Estimates, from a fitted model

For each compound: ML-estimated characteristic Debye temperature [K]; ML-estimated thermal conductivity [W/mK]; ML-estimated highest phonon frequency [wavenumbers]; ML-estimated Young modulus [GPa]; ML-estimated bulk modulus [GPa]
GaAsSe4 (C2/c) = 180 1.63 311 31.7 21.6
Li₀.₈₈Nb₃O₀.₅₆N₃.₄₄ (P6₃/mcm) = 470 11.8 736 301 228
EuCo₂Sb₂ = 230 9.5 236 91 47.0
Nb₀.₉Hf₀.₁ = 240 23.8 212 87 164
AgSn0.6Sb0.4Se2 = 170 0.355 202 43.1 46.9
ErGeCu = 340 6.0 219 145 97
LaRhAl₄Ge₂ = 370 15.6 369 131 96
Ba₀.₈Sr₀.₂Mn₂As₂ = 250 2.06 237 68 45.3
SrFeGe₃ = 290 7.1 267 103 71
TbGa2Pd2 (I4/mmm) = 210 20.9 223 78 111
SiH₂N = 380 10.7 2706 29.5 14.6
MnFe₃Ru = 430 17.4 280 241 169
ZnCeC₃ = 380 4.96 1363 137 103
V₀.₄₂Co₀.₅₈ = 420 15.1 314 201 201
YbNi = 200 24.2 177 74 76
MnCd2Sn2 = 220 13.5 198 78 58
SbTe₂ = 160 6.0 163 41.3 35.3
Mn5Co2 (P63/mmc) = 450 12.5 311 210 127
Nb₃Pd = 310 10.8 255 210 206
CeNi₂P₂C = 410 5.2 684 194 144
La₂Co₃P₅ = 410 9.0 376 172 108
V₀.₅Cr₀.₅S₂ = 330 5.4 418 73 44.2
Cs₂Pd₃Se₄ = 130 1.15 259 19.7 19.6
NiGe3 = 360 28.7 268 139 112
ZnCl₂O₆ = 270 1.63 1100 32.7 20.9
Zr₃GeC₂ = 560 27.0 600 282 177
LaIr₄Cd₁₂ = 200 16.9 200 91 95
V5P0.5Pt0.5B2 = 580 17.9 657 335 234
Ir3Al5 = 400 32.5 403 239 199
GaZrPd2 = 200 7.7 192 75 141
YZnSi4N7 (P63mc) = 750 6.4 1028 296 199
Ba₂Mn₂CoAs₂O₂ = 270 2.17 413 100 67